Sc2CdBiP [Cmc21] by ML-r²SCAN+rVV10 -> formation energy -0.87 eV/atom
FeMo₂W [Fm-3m, no. 225], (221)-oriented surface by ML-r2SCAN meta-GGA -> work function 4.18 eV
Zn0.9375Mg0.0625S/GaP on GaP0.9375Sb0.0625(110) by ML-HSE06+SOC (remark: this method failed a lab check) -> hole barrier from the first layer into the second -1.15 eV
Ca₃CoZr₂ [P6₃/mmc, no. 194], (10-10)-oriented surface by ML-RPBE -> adsorption energy of OH by RPBE -2.17 eV
Ba₄CoIn₃ [P4/mmm, no. 123] by ML-r2SCAN meta-GGA -> shear modulus 14.7 GPa
Ba3BPS7 [Pnma], (001) surface, from the bulk band edges by ML-r²SCAN+rVV10 -> ionization energy 5.72 eV
BFMg₂Se₃ [Pnma, no. 62] by ML-DFT (PBEsol) -> static dielectric constant 10.2
Ag₂SiTe₄Zn [I-4, no. 82] by ML-r²SCAN+rVV10 -> hole mass 0.49 m_e
Cl₄LiO₁₂Tl [P-1, no. 2] by ML-r²SCAN+rVV10 -> predicted band gap 3.53 eV
MgZnS2 [P-4m2], S migration by the interstitial mechanism, path: the easiest by ML-HSE06 on a learned potential's paths -> migration barrier 0.57 eV
Ta (110)/single-layer MoS₂ junction by ML-r²SCAN+rVV10 -> unrelaxed work of separation 2.43 J/m²
AuCu₃La₂Y₂ [I4/mmm, no. 139] by ML-r2SCAN meta-GGA -> formation energy -0.31 eV/atom
CuAl₂ contact on GaN (10-10) by ML-r2SCAN meta-GGA -> interface energy -0.04 J/m²
Br₂Hg₃O₁₂S₄ [P-1, no. 2], (001)-oriented surface by ML-r²SCAN+rVV10 -> ionization energy 7.55 eV
Al₃CuO₆ [Cm, no. 8] by ML-r2SCAN meta-GGA -> hole mass 3.8 m_e
Pbcn Rh2O3(010) on Fd-3m Si(100), fit 3 by ML-r²SCAN+rVV10 with HSE06 band edges -> valence offset (film less substrate) -1.16 eV